Y4Al11NiPb6 (C2/m) by ML-DFT-r2SCAN => ħω_p 3.26 eV
Mg0.57Si0.23Na0.12Ge0.08Ox glass by ML-DFT-r2SCAN (remark: a learned potential made the glass) => low-frequency dielectric constant 8.3
Ge (001) covered by YZn by ML-r²SCAN with HSE06 band edges (remark: this method failed a lab check) => n-type barrier height 0.27 eV
amorphous Sb22As78 by an ML model of a learned potential => dens. 5.12 g/cm3
CoAs3Pd3N9 (Pm-3n), (111) face by ML-DFT-PBEsol => E_vac − EF 5.19 eV
amorphous Zn75Ga14In11 oxide by ML-DFT-r2SCAN (remark: a learned potential made the glass) => low-frequency dielectric constant 12.7
YHfMg2 (P4/mmm), (100) face by ML-DFT-r2SCAN => surface energy σ 1.25 J/m2
PbZr31O64 (P-42m) by ML-DFT-r2SCAN => low-frequency dielectric constant 43.2
TaMoZn6 (P-6m2), (10-12) surface by ML-DFT-r2SCAN => surface energy σ 1.69 J/m2
Ca in Cu at 850 K by ML-DFT-r2SCAN => grain boundary segregation free energy -1.33 eV
PrTl (Pm-3m) by ML-DFT-r2SCAN => electron-phonon resistivity at 300 K 42.3 μΩ cm
RbH (Fm-3m), copper interstitial defect by ML-r²SCAN+rVV10 with HSE06 band edges (remark: further charges may be stable) => trap level Et − Ev (0/+) 3.73 eV
monolayer phosphorene contacted by In (101) by ML-r²SCAN+rVV10 with HSE06 band edges (remark: this method failed a lab check) => n-type barrier height 0.33 eV
amorphous Si88Hf12 oxynitride with 83% N by ML-r²SCAN+rVV10 (remark: a learned potential made the glass) => dens. 3.89 g/cm3
C5H8N4O3 (P21) by ML-DFT-r2SCAN => electronic dielectric constant 2.70
La6PtS5 (Fm-3m) by ML-r²SCAN+rVV10 => bulk modulus B0 81 GPa